Rough figures, taken from calculations and perturbed at random.

Approximate HSE06 + spin-orbit coupling puts the valence-band offset (Al0.5625Ga0.4375As0.625P0.0625Sb0.3125 minus Hg0.125Mg0.875S0.125Se0.875) for Al0.5625Ga0.4375As0.625P0.0625Sb0.3125/Hg0.125Mg0.875S0.125Se0.875 on Hg0.4375Cd0.5625S(110) at 1.53 eV.
Density functional theory with approximate HSE06 + spin-orbit coupling puts the valence-band offset (In0.9375Ga0.0625As0.3125Sb0.6875 minus In0.6875Ga0.3125As0.25Sb0.75) for In0.9375Ga0.0625As0.3125Sb0.6875/In0.6875Ga0.3125As0.25Sb0.75, strained to In0.375Al0.625Sb (110) (remark: a layer has next to no gap) at 0.09 eV.
In the case of InP/In0.375Ga0.625As0.875P0.125, strained to InP (001), the valence-band offset (InP minus In0.375Ga0.625As0.875P0.125) from approximate HSE06 + spin-orbit coupling is -0.43 eV.
Estimated valence-band offset (Mg0.3125Cd0.125Zn0.5625O minus Cd0.25Zn0.75O) for Mg0.3125Cd0.125Zn0.5625O/Cd0.25Zn0.75O, strained to ZnO (0001) (remark: this method failed a lab check: barrier for holes) (approximate HSE06 + spin-orbit coupling): -0.14 eV.
The approximate HSE06 + spin-orbit coupling functional places the valence-band offset (In0.1875Al0.125Ga0.6875Sb minus Al0.375Ga0.625Sb) for In0.1875Al0.125Ga0.6875Sb/Al0.375Ga0.625Sb, strained to GaSb (001) at 0.2 eV.
Estimated valence-band offset (In0.1875Ga0.8125As0.5625P0.4375 minus GaAs) for In0.1875Ga0.8125As0.5625P0.4375/GaAs, strained to GaAs (001) (approximate HSE06 + spin-orbit coupling): -0.2 eV.
As for Zn0.5Mg0.5Se/Ge, strained to Ge (110), the valence-band offset (Zn0.5Mg0.5Se minus Ge) with approximate HSE06 + spin-orbit coupling comes out at about -1.88 eV.
Our approximate HSE06 + spin-orbit coupling estimate of the valence-band offset (GaAs minus AlP0.75Sb0.25) for GaAs/AlP0.75Sb0.25, strained to GaAs (001) is 0.59 eV.
As for GaSb/In0.5Al0.5As0.5625Sb0.4375, strained to GaSb (001), the valence-band offset (GaSb minus In0.5Al0.5As0.5625Sb0.4375) with approximate HSE06 + spin-orbit coupling comes out at about 0.4 eV.
Method: approximate HSE06 + spin-orbit coupling; property: valence-band offset (Hg0.3125Mg0.6875Te minus CdTe); structure: Hg0.3125Mg0.6875Te/CdTe, strained to CdTe (110); value: -0.3 eV.
